These calculated values have been blurred a little, so none is exact

Within approximate HSE, carbon incorporated on the oxygen sublattice neighboring an interstitial lithium atom in monoclinic hafnium oxide (remark: some electrons of Li_i(-1) may be the host's own) is found to have a pair binding energy for Fermi energy at the conduction band edge (isolated defects minus complex) of 0.09 eV.
Within approximate HSE, an interstitial fluorine atom neighboring an interstitial hydrogen atom in wurtzite gallium nitride (remark: F_i–H_i can rearrange into a lower defect; F_i can rearrange into a lower defect) is found to have a pair binding energy for Fermi energy at mid-gap (isolated defects minus complex) of 1.51 eV.
Within approximate HSE, magnesium incorporated on the silicon sublattice neighboring vanadium incorporated on the silicon sublattice in 4H-silicon carbide is found to have a pair binding energy for (Mg_{Si}–vanadium_{Si})^× from Mg_{Si}′ + vanadium_{Si}^• (isolated defects minus complex) of 1.36 eV.
Within approximate HSE, a selenium substitutional neighboring a selenium substitutional in diamond cubic silicon (space group Fd-3m) is found to have a pair binding energy for (Se_{Si}–Se_{Si})^• from Se_{Si}^× + Se_{Si}^• (isolated defects minus complex) of 1.06 eV.
Within approximate HSE, B on Al's site next to Zr on Al's site in wurtzite AlN (space group P63mc) is found to have a pair binding energy for (B_{Al}–Zr_{Al})′ from B_{Al}^× + Zr_{Al}′ (isolated defects minus complex) of 0.54 eV.